Ti5CrRh4 (P4/mmm) | ML-r2SCAN | spin polarisation of current: -1 %
YSc3TiNb5Cr2 (Pma2) | ML-r2SCAN | spin polarisation of current: 1 %
Eu2Cr2O7 (C2/m, monoclinic) | ML-r²SCAN+U | spin polarisation of current: 100 %
Mg2NiIr4Ga3 (P-4m2, tetragonal) | ML-r2SCAN | spin polarisation of current: 29 %
Ca2Th24Mn2Sn9Bi13 (P-1, triclinic) | ML-r²SCAN+rVV10 | spin polarisation of current: 1 %
Ba2MgIr2Ga (P4/mmm, tetragonal) | ML-r2SCAN | spin polarisation of current: 4 %
FeAgIrAl (F-43m, cubic) | ML-r2SCAN | spin polarisation of current: 61 %
ZrMnFeNi6 (P4/mmm, tetragonal) | ML-r2SCAN | spin polarisation of current: 38 %
CoNb2Fe9 (R-3m, rhombohedral) | ML-r2SCAN | spin polarisation of current: 28 %
V3Sn2Te8 (R3m, rhombohedral) | ML-r²SCAN+rVV10 | spin polarisation of current: -29 %
Ti5Zn4V (P4/mmm, tetragonal) | ML-r2SCAN | spin polarisation of current: -5 %
Fe4CoZnSi2 (P-4m2, tetragonal) | ML-r2SCAN | spin polarisation of current: 70 %
Mg2CrNbN4 (P2/m) | ML-r2SCAN | spin polarisation of current: 20 %
Fe3Co5Cu5Mo2 (P4mm, tetragonal) | ML-r2SCAN | spin polarisation of current: 31 %
GaCo21Si7B3 (I-4m2, tetragonal) | ML-r2SCAN | spin polarisation of current: 67 %
Mn3PdSi (P2_13, cubic) | ML-r2SCAN | spin polarisation of current: 14 %
Th2Cr17 (R-3m) | ML-r2SCAN | spin polarisation of current: 11 %
MgHf2Ni9 (R-3m, rhombohedral) | ML-r2SCAN | spin polarisation of current: 3 %
ZrW4Re5 (P4/mmm) | ML-r2SCAN | spin polarisation of current: -3 %
Ti3Ir2Ag (P4/mmm, tetragonal) | ML-r2SCAN | spin polarisation of current: 3 %
CaFe3C4O15 (P-6m2) | ML-r²SCAN+U | spin polarisation of current: 70 %
SrRuP (P4/nmm) | ML-r²SCAN+rVV10 | spin polarisation of current: 2 %
Zr4Fe3 (P6/mmm) | ML-r2SCAN | spin polarisation of current: 14 %
SmY2Ru (Pnma, orthorhombic) | ML-r2SCAN (remark: 4f moments left out) | spin polarisation of current: -1 %